Estimated by a model fitted to DFT

Zr(0001) on N-ended TaN(0001) (tungsten carbide structure) / surrogate r²SCAN+rVV10 (remark: this method has passed no lab check, and failed one on pairs that react) / ideal work of separation (W_sep) 6.9 J m-2